Machine-learning estimates, not calculations

baddeleyite-type HfO2, nearest-neighbor pair of interstitial nickel and a sodium atom at an interstitial site
functional: ML-HSE06
neutral binding energy: 0.66 eV